Machine-learning estimates, not calculations

[ML-r²SCAN+rVV10] Fm-3m LaTe(100) on P-1 Fe3Al2Si3(001) (remark: this method failed a lab check: work of separation): work of separation W_sep = 1.9 J m⁻²